We used a machine-learned model to estimate what the named method would give for every value below; these are not calculations or measurements. Some random noise has been added.

[ML-r2SCAN] The dopant segregation energy (positive if the dopant prefers the semiconductor interior to every interface site) for an extra hydrogen atom between lattice sites at the YRh (relaxed from COD 2310893)/Si(111) interface (remark: an idealized interface) is -1.88 eV.
In the case of a Si substitutional on S complexed with a F substitutional on S in cubic zinc sulfide, the pair binding energy for neutral defects (energy released on pairing) from ML-HSE06 is 3.1 eV.
For the pair binding energy (neutral pair from neutral constituents, isolated defects minus complex) of a fluorine–chlorine defect pair (Fᵢ–Cl_N) in alpha-gallium nitride, ML-HSE06 yields 3.25 eV.
Estimated trapping energy (energy released when the neutral cluster binds one more neutral interstitial) for an extra platinum atom between lattice sites trapped by the vacancy-centred Sn4V cluster in α-germanium (ML-HSE06): about 2.3 eV.
According to ML-r2SCAN, the work of separation for an interface holding 4.0e14 manganese atoms per square centimetre between In(101) and HfO2(100) (polar orthorhombic hafnia type) (remark: not checked against measurements) equals 0.48 J/m^2.
According to ML-HSE06, the pairing energy for neutral defects (positive = bound) for B on Si's site next to Hf on Ge's site in zinc-blende SiGe (F-43m, an ordered alloy) equals about 0.60 eV.
What does ML-HSE06 give for the E$_{b}$ (neutral pair from neutral constituents, isolated defects minus complex) of the Si$_\text{Ga}$–In$_\text{Ga}$ pair in cubic GaAs? 0.6 eV.
The ML-r2SCAN functional places the best-site segregation energy (interface minus semiconductor interior) for one iron atom in an interstitial position at the junction of YZn and Si(001) (remark: an idealized interface) at -2.5 eV.
In the case of a single ZnTeV defect in Ge (remark: all defects neutral), the total binding energy from ML-HSE06 is 3.33 eV.
We consider germanium at a site normally held by Si at the boundary between Si(111) and a film of CuZn (remark: an idealized interface), for which the ML-r2SCAN segregation energy is 0.05 eV.
Based on ML-HSE06, the binding energy (positive if they attract) (between neutral defects) for a fluorine-for-nitrogen substitution neighboring a bromine-for-nitrogen substitution in c-BN is estimated at about 1.30 eV.
